# Predictions of a model fitted to DFT for possibly hypothetical materials (not first-principles results)

With ML-DFT-r2SCAN, we obtain for Y9Co8Rh2S10 in Imm2 a reflectance (633 nm) of 43.2 %.